Predictions of a model fitted to DFT

Q: What does ML-r2SCAN+rVV10, without spin-orbit coupling, over all directions give for Ag3KSe4Ti (space group P-43m, No. 215)?
A: The average electron effective mass is 1.64 mₑ.

Task: estimate the ML-r2SCAN+rVV10 result for C9H20F4IN (space group I-4, No. 82).
Answer: average electron effective mass 1.59 mₑ

Q: What does ML-r2SCAN+rVV10 give for AgBeAlTe3 (space group Cm)?
A: The average electron effective mass is 0.36 mₑ.

Q: What does ML-r2SCAN, without spin-orbit coupling, over all directions give for CaN3W (space group C2/m, No. 12)?
A: The average electron effective mass is 1.48 mₑ.

Q: What does ML-DFT (r2SCAN) give for As4Au2CuO14 (space group P4/mmm, No. 123)?
A: The average electron effective mass is 2.38 mₑ.

Task: estimate the ML-r2SCAN+rVV10 result for BK2LaSe5 (space group P63/mmc, No. 194).
Answer: average electron effective mass 0.73 mₑ

Q: What does ML-DFT (r2SCAN) give for NaO6PW (space group C2/m, No. 12)?
A: The average electron effective mass is 4.4 mₑ.

Q: What does ML-DFT (r2SCAN) give for AgGdO7V2 (space group C2, No. 5)?
A: The average electron effective mass is 3.0 mₑ.

Q: What does ML-r2SCAN+U give for Np3O12Rb4Y (space group I4/mmm, No. 139)?
A: The average electron effective mass is 3.9 mₑ.

Q: What does ML-DFT (r2SCAN) give for Ba6BiNb2O15Pd (space group C2/m, No. 12)?
A: The average electron effective mass is 3.0 mₑ.

Task: estimate the ML-DFT (r2SCAN) result for H64SiSn15 (space group P1, No. 1).
Answer: average electron effective mass 1.35 mₑ

Task: estimate the ML-r2SCAN+rVV10 result for H20C34BrO3F7 (space group P-1).
Answer: average electron effective mass 7.3 mₑ

Task: estimate the ML-r2SCAN+U+rVV10 result for Co5F2Hf4O12 (space group C2/c, No. 15).
Answer: average electron effective mass 8.9 mₑ

Task: estimate the ML-r2SCAN+rVV10 result for C12H15I3O (space group P4mm, No. 99).
Answer: average electron effective mass 3.0 mₑ

Q: What does ML-DFT (r2SCAN) give for AlHNaSb (space group R-3m, No. 166)?
A: The average electron effective mass is 0.36 mₑ.

Q: What does ML-r2SCAN+rVV10 give for ZrTcTe2S2Br2 (space group C2221)?
A: The average electron effective mass is 1.40 mₑ.

Task: estimate the ML-DFT (r2SCAN) result for CdH5K2Rb (space group I4/mcm, No. 140).
Answer: average electron effective mass 0.67 mₑ

Q: What does ML-DFT (r2SCAN) give for AsBaCr2O10 (space group P-1, No. 2)?
A: The average electron effective mass is 16.6 mₑ.

Q: What does ML-r2SCAN+rVV10 give for Br4NbORb (space group C2, No. 5)?
A: The average electron effective mass is 2.29 mₑ.

Task: estimate the ML-DFT (r2SCAN) result for B21H18K (space group P63/m, No. 176).
Answer: average electron effective mass 2.23 mₑ

Q: What does ML-DFT (r2SCAN) give for Hg2GeTe2Se2 (space group C2)?
A: The average electron effective mass is 0.113 mₑ.

Q: What does ML-DFT (r2SCAN) give for AlO4Ta (space group Pnna, No. 52)?
A: The average electron effective mass is 1.67 mₑ.

Q: What does ML-DFT (r2SCAN) give for AgBSe2 (space group Cc, No. 9)?
A: The average electron effective mass is 0.70 mₑ.

Task: estimate the ML-r2SCAN+rVV10 result for Ca3Se4Te4Zn5 (space group Immm, No. 71).
Answer: average electron effective mass 0.30 mₑ

Task: estimate the ML-r2SCAN+rVV10 result for H6C4IO (space group P21/c, No. 14).
Answer: average electron effective mass 3.6 mₑ

Q: What does ML-DFT (r2SCAN) give for CuS3SrY (space group Cmcm, No. 63)?
A: The average electron effective mass is 0.67 mₑ.

Q: What does ML-DFT (r2SCAN) give for AuCs3GeSi3 (space group R-3c, No. 167)?
A: The average electron effective mass is 0.76 mₑ.

Task: estimate the ML-DFT (r2SCAN) result for Mg2Be10Zn3O15 (space group P-1).
Answer: average electron effective mass 0.51 mₑ

Task: estimate the ML-HSE06 with spin-orbit coupling where it matters, over all directions result for CO4Zr (space group P21/c, No. 14).
Answer: average electron effective mass 1.67 mₑ

Q: What does ML-r2SCAN+U give for BrCu2FeO7Sr4 (space group P4/nmm, No. 129)?
A: The average electron effective mass is 1.26 mₑ.

Q: What does ML-r2SCAN+rVV10 give for KNpCl6 (space group F-43m)?
A: The average electron effective mass is 9.0 mₑ.

Task: estimate the ML-r2SCAN+U result for Ba18PuPb9O38 (space group Imm2).
Answer: average electron effective mass 0.49 mₑ